Surrogate-model predictions

Compound & Space group & Case & Method & Remark & Result \\
\hline
monoclinic HfO2 & P21/c & single N atom replacing O next to the N interstitial & estimated HSE06 & shallow levels aren't counted & +4/+2 charge-state transition energy above the VBM 1.02 eV \\
4H-SiC & - & B on C's site next to Bi on Si's site & ML-estimated HSE06 & shallow levels aren't counted & 0/-2 level relative to the VBM 3.07 eV \\
wurtzite GaN & P63mc & Ta_Ga substitutional defect immediately neighbouring one Mg atom in place of a host Ga atom & ML-HSE06 & shallow levels aren't counted & +1/0 charge-state transition energy above the VBM 2.95 eV \\
wurtzite AlN & P63mc & Cd at a site normally held by Al immediately neighbouring substitutional Mg on the Al site & ML-predicted HSE06 & shallow levels aren't counted & ε(0/-1) above the valence band maximum 0.7 eV \\